Estimated by a model fitted to DFT

crystal, symmetry, system, functional, result
silicon, -, one F atom in an interstitial position next to an extra Mn atom between lattice sites, ML-HSE06, charge-neutral pair binding energy 1.8 eV
orthorhombic Si2N2O, -, single Cl atom replacing N and an interstitial Co atom side by side, ML-estimated HSE06, binding energy (attraction positive) for Cl_N(+2) + Co_i(+2) → Cl_N–Co_i(+4) -2.48 eV
hexagonal GaN, -, P at a site normally held by Ga immediately neighbouring the Nb_Ga substitutional defect, ML-HSE06, binding energy (attraction positive) for Nb_Ga(0) + P_Ga(+1) → Nb_Ga–P_Ga(+1) 0.67 eV
theta-Al2O3, -, C_O-N_O complex, ML-estimated HSE06, "energy lowering upon pairing, C_O(0) + N_O(0) → C_O–N_O(0) 1.83 eV"
anatase TiO2, -, single Fe atom replacing Ti adjacent to one Y atom in place of a host Ti atom, ML-predicted HSE06, fixed-charge binding energy for Fe_Ti(-2) + Y_Ti(-1) → Fe_Ti–Y_Ti(-3) -0.11 eV
α-quartz SiO2, -, interstitial O and a single Cd atom replacing Si on neighbouring sites, estimated HSE06, binding energy for all-neutral constituents 2.15 eV
InGaZnO4, P2/m, "single Na atom replacing In immediately neighbouring a vacancy on the In sublattice, an ordered alloy", surrogate HSE06, "binding energy, neutral complex from neutral partners 1.47 eV"
β-Si3N4, -, one B atom in place of a host Si atom adjacent to substitutional Sb on the Si site, surrogate HSE06, neutral binding energy 4.25 eV
monoclinic HfO2, -, complex of a C atom occupying a Hf site and substitutional Na on the Hf sublattice, ML-HSE06, binding energy (positive if they attract) (C_Hf(-2) + Na_Hf(-3) → C_Hf–Na_Hf(-5)) -0.35 eV
4H-SiC, -, "Cl atom occupying a C site next to an extra, interstitial N atom", ML-estimated HSE06, binding energy (Fermi level at the conduction band's bottom) 1.05 eV
"Hf0.5Zr0.5O2 in hafnia's polar orthorhombic form, with Hf and Zr in alternate (001) planes", -, C replacing a Zr atom paired with F substituting for O, estimated HSE06, binding energy (positive if they attract) (Fermi level at the conduction band's bottom) 1.82 eV
rock-salt MgO, -, F_O-In_Mg pair, surrogate HSE06, binding energy (positive if they attract) (Fermi level at the conduction band's bottom) 1.07 eV
"SiGe, ordered as zinc blende (the real alloy is random)", -, Si vacancy next to interstitial K, estimated HSE06, binding energy of the complex formed via v_Si(-1) + K_i(+1) → v_Si–K_i(0) 0.87 eV
cubic GaAs, -, W-on-Ga substitution and a vacancy left by a missing As atom on neighbouring sites, ML-HSE06, pair binding energy for a Fermi level at mid-gap 1.25 eV
CuAu-I ordered InGaAs2, -, "Lu on In's site next to Si on In's site, an ordered alloy", surrogate HSE06, pair binding energy (Lu_In(0) + Si_In(+1) → Lu_In–Si_In(+1)) 0.02 eV
rutile SnO2, -, first-neighbour pair formed by a single Re atom replacing Sn and the V_O defect, ML-estimated HSE06, binding energy (positive if they attract) (Fermi level at the valence band's top) -2.01 eV
α-quartz GeO2, P3121, interstitial Na beside interstitial Fe, ML-HSE06, binding energy of the neutral pair 0.88 eV
β-Ga2O3, C2/m, In on Ga's site next to Li on Ga's site, estimated HSE06, binding energy (positive if they attract) (In_Ga(0) + Li_Ga(-2) → In_Ga–Li_Ga(-2)) 0.04 eV
wurtzite AlN, -, O at a site normally held by N as a nearest neighbour of the Sn-on-Al substitution, estimated HSE06, fixed-charge binding energy for O_N(-1) + Sn_Al(-1) → O_N–Sn_Al(-2) 1.76 eV
zinc-blende ZnSe, F-43m, nearest-neighbour configuration of one Li atom in an interstitial position and the Ca-on-Zn substitution, ML-predicted HSE06, binding energy evaluated at the valence band's top 0.12 eV
2H-WSe2, P63/mmc, I_Se substitutional defect in the first coordination shell of the Be_W substitutional defect, estimated HSE06, binding energy (positive if they attract) (Be_W(-4) + I_Se(+1) → Be_W–I_Se(-3)) 1.93 eV
rhombohedral LaAlO3, -, Ti substituting for La paired with a vacancy left by a missing Al atom at nearest-neighbour distance, surrogate HSE06, association energy for Ti_La(+1) + v_Al(-3) → Ti_La–v_Al(-2) 1.01 eV
hexagonal La2O3, P-3m1, one Ag atom in place of a host La atom and substitutional Ge on the La site on neighbouring sites, estimated HSE06, "complex binding energy, Ag_La(+1) + Ge_La(+1) → Ag_La–Ge_La(+2) 0.47 eV"
ceria (CeO2), -, Re-on-Ce substitution with an extra Cr atom between lattice sites as its nearest neighbour, ML-HSE06, binding energy (Fermi level at mid-gap) -0.27 eV